| Crystal | Method | Remark | Density [g/cm3] |
|---|---|---|---|
| amorphous In38Al37Se14Zn11 oxide | ML-r²SCAN+rVV10 | a learned potential made the glass | 5.14 |